Estimates, from a fitted model

# ML-estimated volume per atom V₀ [Å³]; ML-estimated melting point [kelvins]; ML-estimated bulk modulus K [GPa]; ML-estimated Debye temperature θ_D [K]
NaLaO2 = 15.98 2023 78 380
Na2Al2Ge3H4O12 [Fdd2] = 11.73 1067 53 430
Bi5C2Br9 = 31.1 508 16.6 100
TbMn2Ge2 = 17.51 1563 95 340
strontium gadolinium iron oxide Sr2GdFe3O8 = 12.49 1841 140 450
barium aluminum tin oxide Ba2Al2Sn2O9 = 14.53 1886 107 420
barium praseodymium mercury oxide BaPr2HgO5 = 16.58 1795 103 290
aluminum zinc selenide Al5ZnSe = 19.65 997 67 380